Estimates from a network trained on simulations for real and hypothetical materials:

K3AuGe4 in Pmmn, No. 59
functional: ML-DFT (r2SCAN)
F_vib(298 K): -57 meV atom⁻¹

Rb3FeBr5 in I4/mcm, No. 140
functional: ML-r2SCAN+U+rVV10
F_vib(298 K): -79 meV atom⁻¹

Sr5FeGe6O18 in P-1, No. 2
functional: ML-r2SCAN+U
F_vib(298 K): 34 meV atom⁻¹

BaRhBi in P6_3/mmc, No. 194
functional: ML-r2SCAN+rVV10
F_vib(298 K): -74 meV atom⁻¹

Cs2NaTiF6 in C2/m, No. 12
functional: ML-r2SCAN+U
F_vib(298 K): -14 meV atom⁻¹

CuAlSi2P4 in I-4
functional: ML-r2SCAN+rVV10
F_vib(298 K): 28 meV atom⁻¹

KCu2TcCl8 in P-1
functional: ML-r2SCAN+U+rVV10
F_vib(298 K): -27 meV atom⁻¹

Ag2PdTcCl8 in P-1, No. 2
functional: ML-DFT (r2SCAN)
F_vib(298 K): -35 meV atom⁻¹